Neural-network predictions for real and hypothetical materials

amorphous Sn77Zn15Ga8 oxide was studied in ML-DFT (r2SCAN) (remark: a learned potential made the glass), where its static dielectric constant equals 14.5.
Within ML-DFT (r2SCAN), Ga35Ge7Se24Te34 glass (remark: a learned potential made the glass) is found to have a static dielectric constant of 15.1.
30.7B2O3-36.6HfO2-32.7CaO glass (mol%) was studied in ML-DFT (r2SCAN) (remark: a learned potential made the glass), where its static dielectric constant equals 10.3.
amorphous Zr52Al27Sc21 oxide was studied in ML-DFT (r2SCAN) (remark: a learned potential made the glass), where its static dielectric constant equals 19.2.
Within ML-DFT (r2SCAN), 39ZnO-33GeO2-19SnO2-9SiO2 glass (mol%) (remark: a learned potential made the glass) is found to have a static dielectric constant of 10.7.
amorphous Nb55S45 oxide was studied in ML-DFT (r2SCAN) (remark: a learned potential made the glass), where its static dielectric constant equals 14.9.
Within ML-DFT (r2SCAN), 82ZnO-18HfO2 glass (mol%) (remark: a learned potential made the glass) is found to have a static dielectric constant of 14.4.
34.2B2O3-53.7ZnO-12.1SiO2 glass (mol%) was studied in ML-DFT (r2SCAN) (remark: a learned potential made the glass), where its static dielectric constant equals 7.09.
Ge12Se47S30Te11 glass was studied in ML-DFT (r2SCAN) (remark: a learned potential made the glass), where its static dielectric constant equals 8.9.
Within ML-DFT (r2SCAN), 77.2SiO2-16.9BaO-5.8P2O5 glass (mol%) (remark: a learned potential made the glass) is found to have a static dielectric constant of 5.76.
Within ML-DFT (r2SCAN), Si0.42B0.42Ti0.16O1.608N0.121 glass (remark: a learned potential made the glass) is found to have a static dielectric constant of 5.22.
Ge14Hf55Se25S6 glass was studied in ML-DFT (r2SCAN) (remark: a learned potential made the glass), where its static dielectric constant equals 18.0.